Surrogate-model predictions

According to estimated r2SCAN, the Sb interstitial [0] in θ-Al2O3 has a diffusion barrier of 0.28 eV.
According to surrogate HSE06, a K_i interstitial paired with an O interstitial in monoclinic HfO2 has a binding energy of the neutral pair of 3.34 eV.
At the ML-predicted HSE06 level, a nearest-neighbor pair of interstitial N and the Ga vacancy in wurtzite GaN (remark: shallow levels aren't counted) shows a E(+1/0) − E_VBM of 1.08 eV.
According to ML-estimated HSE06, N in place of one C atom next to a Cr atom at an interstitial site in 4H-SiC in P63mc (remark: shallow levels aren't counted) has a transition level above valence band (+2/+1) of 1.57 eV.